YAl2N (space group R-3m, rhombohedral) by ML-r2SCAN -> speed of sound (transverse waves) 4.3 km s⁻¹